Surrogate-model predictions for real and hypothetical materials (not first-principles results):

Co7 Mo1 (R-3m), (0001) slab by ML-r2SCAN → E_surf 2.3 J/m2
InAs0.5625P0.4375/In0.25Al0.75As on GaAs0.5Sb0.5(001) by ML-HSE06 with spin–orbit coupling (remark: this method failed a lab check) → conduction band offset Ec(In0.25Al0.75As) − Ec(InAs0.5625P0.4375) 0.8 eV